Estimates from a network trained on simulations for known or invented materials (not first-principles results)

- PtPd2Ag (P63/mmc): ML-DFT-r2SCAN universal elastic anisotropy (AU) 0.69
- ordered Hf₂.₅Zr₂.₅Sn₄ (P6₃/mcm), neutral vacant Hf site (Va(Hf)), under hafnium-rich conditions: ML-DFT-r2SCAN change in total magnetic moment 0.00 μB
- B₁₄H₁₀PbY₂O₅ (P2/c): ML-DFT-HSE06 estimated band gap including spin-orbit coupling 3.02 eV
- C4F6NiO6 (P21/c): ML-r²SCAN+U+rVV10 maximum spin moment within an atomic sphere 1.72 μB
- MgBaSbF (P4/nmm), Sb-on-F antisite defect (Sb(F)), in the growth limit that most favours this defect: ML-r²SCAN with HSE06 band edges (remark: further charges may be stable) ΔEf(q = +2) with the Fermi energy at the VBM 2.24 eV
- Sc6MnSn2Se14 (P3), at 300 K: ML-DFT-r2SCAN phonon frequency below which 90% of the heat is carried 84 cm^-1
- Rb₂BiWO₈P (Ibca): ML-r²SCAN shifted to the HSE06 gap + spin-orbit coupling lowest photon energy with direct absorption coefficient α_dir ≥ 10 μm⁻¹ 4.96 eV
- copper arsenide (CuAs₂) (Pnnm): ML-DFT-r2SCAN refractive index (RI) 4.46
- ScNi3Zn2 (P-421m): ML-DFT-r2SCAN ε1 at 633 nm -8.1
- ZnMn₃Ti₃Ca₂O₁₅ (P-4): ML-r²SCAN+U shifted to the HSE06 gap refractive index n (λ = 589 nm) 2.60
- V₂Fe₃Co₄Sc₉ intermetallic (I4/mcm): ML-DFT-r2SCAN Young's modulus E 117 GPa
- NbGdNaKO₅ (P4/nmm): ML-DFT-r2SCAN inverse volume compressibility 82 GPa